Estimated by a model fitted to DFT

Crystal & Method & Remark & Interfacial work of separation [J/m²] \\
\hline
Pm-3m VIr3(111) on P-3m1 Ti2O(0001) & surrogate r2SCAN+rVV10 & - & 6.2 \\
YNi$_2$ (100) [Fd$\bar{3}$m] grown on CaTi$_2$O$_4$ (001) [Cmcm] & surrogate r2SCAN+rVV10 & - & 2.1 \\
Na$_2$HgO$_2$ (001) [I4/mmm] grown on NaNO$_3$ (10$\bar{1}$1) [R$\bar{3}$c] & surrogate r2SCAN+rVV10 & - & 0.3 \\
body-centered tetragonal In(001)/orthorhombic Ag₂BaSnSe₄(001) stack & surrogate r2SCAN+rVV10 & this method failed a lab check: work of separation & 0.5 \\
Fd-3m ZrW2(110) on P-3m1 MgI2(0001) & surrogate r2SCAN+rVV10 & this method failed a lab check: work of separation & 0.6 \\
MgAu (100) [Pm$\bar{3}$m] grown on IrSi (101) [Pnma] & surrogate r2SCAN+rVV10 & - & 2.7 \\
B$_{13}$C$_2$ (0001) [R$\bar{3}$m] grown on KLaTe$_2$ (0001) [R$\bar{3}$m] & surrogate r2SCAN+rVV10 & this method failed a lab check: work of separation & 0.4 \\
P6/mmm YSi2(11-20) on R-3m NaYS2(0001) & surrogate r2SCAN+rVV10 & this method failed a lab check: work of separation & 0.7 \\
MoN-ended δ-MoN-type MoN (11$\bar{2}$0)–Cu$_3$Au (111) interface & surrogate r2SCAN+rVV10 & this method has passed no lab check, and failed one on pairs that react & 2.8 \\
Pm-3n V3Si(100) on Im-3m Nb(100) & surrogate r2SCAN+rVV10 & - & 4.7 \\
Pnma NiSi(011) on P4/nmm CuMnAs(100) & surrogate r2SCAN+rVV10 & - & 2.4 \\
V$_3$Si (111) [Pm$\bar{3}$n] grown on PtCoO$_2$ (0001) [R$\bar{3}$m] & surrogate r2SCAN+rVV10 & - & 6.2 \\
I4/mmm In(101) on P-3m1 NiTe2(0001) & surrogate r2SCAN+rVV10 & - & 0.7 \\
V-ended 211 MAX-type V$_2$AlC (0001)–Mo (110) interface & surrogate r2SCAN+rVV10 & this method has passed no lab check, and failed one on pairs that react & 5.9 \\